README: all listed values are machine-learned estimates of what the stated method would give and should not be cited as calculations or measurements. Some random noise has been added.

In this work, the defect-defect binding energy for one Au atom in an interstitial position and Br occupying one Si site on neighbouring sites in SiGe (F-43m) (remark: all defects neutral) at the surrogate HSE06 level is 2.45 eV.
For the pair binding strength (energy by which the neutral pair lies below its separate neutral constituents) for S at an interstitial site captured by a vacancy on the S sublattice in zinc-blende ZnS, the surrogate HSE06 value is about 6.9 eV.
In the surrogate r2SCAN+rVV10 description of Rh(111) on corundum-type Al2O3(0001) with 0.54 ML of Ti between them (remark: this method failed a lab check: a work of adhesion's change between two substrates), the relaxed separation work (lower of the values for leaving the impurity on the film or on the substrate) is 2.7 J/m².
System: a single Co interstitial and Y at a site normally held by Si on neighbouring sites in ZrSiO4 (remark: all defects neutral); functional: surrogate HSE06; binding energy: about 6.7 eV.
The table lists the surrogate HSE06 defect-pair binding energy (all species neutral, positive for attraction) for Pd substituting for Ge adjacent to the Au-on-Si substitution in SiGe as 0.5 eV.
If surrogate HSE06 is used for a complex of Cr on the Si sublattice and an extra Nb atom between lattice sites at nearest-neighbour separation in silicon, the resulting pairing energy (isolated neutral defects minus neutral pair, positive if bound) is 2.81 eV.
Question: For the Hf_i defect bound to a monovacancy with one Te substituted in its first shell in germanium, what is the incremental binding energy (separate cluster and interstitial minus the combined complex, all neutral) in surrogate HSE06? Answer: 2.9 eV.
Note on the nearest-neighbour configuration of a substitutional As atom and one Ba atom in place of a host Si atom in silicon: pairing energy (isolated neutral defects minus neutral pair, positive if bound) with surrogate HSE06 is 1.9 eV.
The surrogate HSE06 binding energy (cost of moving the two defects far apart, all species neutral) for the Zn_Si substitutional defect directly beside P occupying one Si site in silicon is 2.08 eV.
With the surrogate r2SCAN functional, the separation energy per unit area (after relaxation, impurity kept on the side that minimizes the energy) for a film of Ag(001) on wurtzite-type ZnO(10-10) with an amount of F equivalent to 1/4 ML at the interface (remark: not checked against measurements) works out to 0.7 J/m2.
Result for the complex formed when an interstitial B atom joins the vacancy-centred Se3V cluster in Si (Fd-3m), surrogate HSE06 level, attachment energy (one extra neutral interstitial joining a neutral cluster, positive if bound): 1.2 eV.
